Read every value below as a machine-learned estimate of what the stated method would give, not as a calculation or measurement. Some random noise has been added.

System: In on the Ge sublattice at the boundary between Ge(111) and a film of BaSi (relaxed from COD 2311051) (remark: an idealized interface); functional: ML-predicted r2SCAN; segregation energy per atom (most stable interface position minus a position inside the semiconductor): about -0.70 eV.
Method: ML-predicted r2SCAN; property: interfacial segregation energy; structure: As at a site normally held by Si at the interface that Si(001) forms with Sb (remark: an idealized interface); value: -0.5 eV.
The ML-predicted r2SCAN segregation energy (dopant energy at the best interface site minus that inside the semiconductor) for Bi on a host lattice site located at the Si(111)/Y boundary (remark: an idealized interface) is -2.4 eV.
We report the ML-predicted r2SCAN interfacial segregation energy for Al on a host lattice site at the interface of Si(110) with an overlayer of Ti2AlN (remark: an idealized interface) as -1.00 eV.
For the segregation energy per atom (most stable interface position minus a position inside the semiconductor) for an extra Fe atom between lattice sites in the interfacial region of TaNi2/Ge(111) (remark: an idealized interface), the ML-predicted r2SCAN value is -2.5 eV.
The predicted dopant segregation energy (positive if the dopant prefers the semiconductor interior to every interface site) for substitutional Se sitting between the V3Si (A15) film and the Ge(110) surface (remark: an idealized interface), using ML-predicted r2SCAN, is about -2.7 eV.
Within the ML-predicted r2SCAN approximation, the interface segregation energy (lowest-energy interface site minus semiconductor bulk site) for the Pd_i defect where EuSi2 meets SiGe(001) (remark: an idealized interface) takes the value -2.41 eV.
Modelling an interface between V2B3 and Si(001) containing one Ru atom in an interstitial position (remark: an idealized interface) with ML-predicted r2SCAN, one finds that the best-site segregation energy (interface minus semiconductor interior) is about -3.1 eV.
ML-predicted r2SCAN best-site segregation energy (interface minus semiconductor interior) for the Hf5Ge3/Si(111) heterointerface hosting F at an interstitial site (remark: an idealized interface): -2.0 eV.
For the Fe3Si/Si(111) heterointerface hosting a single C interstitial (remark: an idealized interface), we find the ML-predicted r2SCAN segregation energy per atom (most stable interface position minus a position inside the semiconductor) to be about -1.9 eV.
If you need the interfacial segregation energy (energy at the preferred interface site, taking the semiconductor interior as zero) for C at a site normally held by Si at the interface between Pd2As (relaxed from COD 9012381) and Si(001) (remark: an idealized interface), ML-predicted r2SCAN gives -0.62 eV.
The short answer is that the ML-predicted r2SCAN interface segregation energy (lowest-energy interface site minus semiconductor bulk site) for a single S interstitial at the Rh2Si/Si(111) interface (remark: an idealized interface) is -0.89 eV.
For reference, the ML-predicted r2SCAN segregation energy per dopant atom for one S atom in an interstitial position where VIr (relaxed from COD 2310206) meets Si(111) (remark: an idealized interface) is -2.2 eV.
